Surrogate-model predictions for real and hypothetical materials (not calculations).

formula; symmetry; system; method; remark; result
glassy Hf–La–Si–O (18.7 at.% Hf, 15.4 at.% La, 1.8 at.% Si and 64.1 at.% O); -; -; ML-r²SCAN; a learned potential made the glass; static dielectric constant 21.0
tetragonal ordered Ba0.2Ca0.8S; I4/mmm; Li-for-Ca substitution; ML-HSE; further charges may be stable; trap level Et − Ev (0/-) 0.35 eV
amorphous Ba44S53Sb3; -; -; ML-r²SCAN; a learned potential made the glass; static dielectric constant 15.9
In0.5Ga0.5As0.375P0.625/In0.3125Al0.6875P on GaAs(001); -; -; ML-HSE06 + SOC; this method failed a lab check; valence band offset of In0.5Ga0.5As0.375P0.625 with respect to In0.3125Al0.6875P 0.60 eV